Surrogate-model predictions for materials that may not exist (not calculations)

| formula | functional | remark | predicted optical band gap (Tauc) [eV] |
|---|---|---|---|
| amorphous Ca₀.₀₆As₀.₁₁Se₀.₈₃ | ML-r2SCAN with HSE06's shift | a learned potential made the glass; this method failed a lab check | 1.53 |